Surrogate-model predictions

When an interstitial Cu atom directly beside interstitial F in HfO2 (space group Pca21) is calculated with ML-HSE06, the pair binding energy (Cu_i(+2) + F_i(-1) → Cu_i–F_i(+1)) is 0.66 eV.

We ran ML-estimated HSE06 on interstitial N and Cl at a site normally held by C on neighbouring sites in 4H-SiC and found that its energy gain upon Cl_C(0) + N_i(-1) → Cl_C–N_i(-1) is 1.36 eV.

When the N vacancy immediately neighbouring one Cu atom in place of a host Ga atom in wurtzite GaN is calculated with surrogate HSE06, the reaction energy gain for Cu_Ga(0) + v_N(+1) → Cu_Ga–v_N(+1) is 2.36 eV.